Surrogate-model predictions

We ran ML-HSE06 hybrid DFT on an Ag–Cl defect pair (Ag_Sn–Clᵢ) in tetragonal rutile tin dioxide and found that its binding energy (positive if they attract) (between neutral defects) is 3.52 eV. When La migration by the interstitial mechanism in LiTaO3 (R3c) (rhombohedral, charge +3) is calculated with ML-predicted r2SCAN meta-GGA, the migration barrier is 2.97 eV. We ran ML-estimated HSE06 hybrid DFT on a Te–W defect pair (Te_O–W_Hf) in monoclinic hafnium oxide (P2₁/c, no. 14) and found that its binding energy (positive if they attract) (Fermi level at the host's own trapped hole's level) is -2.53 eV. We ran ML-predicted HSE06 hybrid DFT on a K–Na defect pair (Kᵢ–Naᵢ) in diamond cubic silicon (remark: shallow levels aren't counted) and found that its transition level above valence band (+2/+1) is 1.12 eV. When a Ta–Ti defect pair (Ta_Zr–Ti_Zr) in monoclinic zirconia (P2₁/c, no. 14) is calculated with ML-HSE06 hybrid DFT, the binding energy (positive if they attract) (Ta_Zr(+1) + Ti_Zr(-1) → Ta_Zr–Ti_Zr(0)) is 0.28 eV. When Be on Si's site next to Si on N's site in Si2N2O (Cmc21) is calculated with ML-estimated HSE06 hybrid DFT, the binding energy (positive if they attract) (Be_Si(-1) + Si_N(0) → Be_Si–Si_N(-1)) is 2.37 eV. We ran ML-HSE06 hybrid DFT on a Ca–W defect pair (Ca_Y–W_Y) in cubic yttrium oxide (Ia3̄, no. 206) and found that its binding energy (positive if they attract) (Ca_Y(-1) + W_Y(-1) → Ca_Y–W_Y(-2)) is -0.09 eV. When an O–Y defect pair (O_S–Y_Mo) in molybdenite (molybdenum disulfide) (P6₃/mmc, no. 194) is calculated with ML-HSE06 hybrid DFT, the binding energy (positive if they attract) (O_S(0) + Y_Mo(-1) → O_S–Y_Mo(-1)) is 0.82 eV. When migration of the Hf interstitial in rhombohedral yttrium oxyfluoride (+2 charge state) is calculated with ML-estimated HSE06 hybrid DFT, the migration barrier is 1.95 eV. When Ga on C's site next to interstitial C in C (Fd-3m) is calculated with ML-HSE06 hybrid DFT, the binding energy (positive if they attract) (Fermi level at mid-gap) is 1.52 eV. When a H–Na defect pair (Hᵢ–Naᵢ) in β-silicon nitride is calculated with ML-HSE06 hybrid DFT, the binding energy (positive if they attract) (Fermi level at mid-gap) is 0.39 eV. When a Be–Sc defect pair (Be_W–Sc_W) in 2H-tungsten diselenide is calculated with surrogate HSE06 hybrid DFT, the binding energy (positive if they attract) (Be_W(0) + Sc_W(+1) → Be_W–Sc_W(+1)) is 1.27 eV. When a K–Mn defect pair (Kᵢ–Mnᵢ) in α-alumina (R3̄c, no. 167) is calculated with ML-predicted HSE06 hybrid DFT, the binding energy (positive if they attract) (K_i(+1) + Mn_i(0) → K_i–Mn_i(+1)) is 0.35 eV. We ran ML-estimated r2SCAN meta-GGA on the Cu–vacancy pair moving on the Si sublattice in fluorite-type nickel disilicide and found that its migration barrier is 1.76 eV. When a C–F defect pair (C_P–F_P) in zinc-blende indium phosphide (F4̄3m, no. 216) is calculated with estimated HSE06 hybrid DFT, the binding energy (positive if they attract) (C_P(-1) + F_P(+1) → C_P–F_P(0)) is 0.43 eV. When Ag on Ga's site next to F on N's site in wurtzite GaN (P63mc) is calculated with surrogate HSE06 hybrid DFT, the binding energy (positive if they attract) (Fermi level at the valence band's top) is 0.82 eV. We ran surrogate HSE06 hybrid DFT on migration of the Pd interstitial in zinc-blende gallium phosphide (neutral) and found that its migration barrier is 0.46 eV. When migration of the S interstitial in zinc-blende ZnTe (+2 charge state) is calculated with ML-HSE06 hybrid DFT, the migration barrier is 0.8 eV. When the Ba–vacancy pair moving on the C sublattice in 4H-silicon carbide (+2 charge state) is calculated with surrogate HSE06 hybrid DFT, the migration barrier is 4.7 eV. When migration of the Fe interstitial in ordered zinc-blende InGaAs₂ (neutral) is calculated with ML-predicted HSE06 hybrid DFT, the migration barrier is 0.32 eV. When a C–Ge defect pair (C_Ga–Ge_Ga) in monoclinic gallium oxide is calculated with estimated HSE06 hybrid DFT, the binding energy (positive if they attract) (C_Ga(+2) + Ge_Ga(+1) → C_Ga–Ge_Ga(+3)) is -0.38 eV. We ran ML-estimated HSE06 hybrid DFT on a defect pair of a Zn dopant on a W site and the vanadium interstitial in tungstenite (tungsten disulfide) (P6₃/mmc, no. 194) and found that its binding energy (positive if they attract) (Zn_W(-1) + vanadium_i(+2) → Zn_W–vanadium_i(+1)) is 1.9 eV. When an As–Mn defect pair (As_O–Mnᵢ) in hexagonal lanthanum oxide (P3̄m1, no. 164) is calculated with surrogate HSE06 hybrid DFT (remark: shallow levels aren't counted), the transition level below conduction band (+6/+4) is 3.76 eV. When a vacancy–K defect pair (V_Si–Kᵢ) in alpha-quartz silica is calculated with surrogate HSE06 hybrid DFT, the binding energy (positive if they attract) (Fermi level at mid-gap) is 3.82 eV.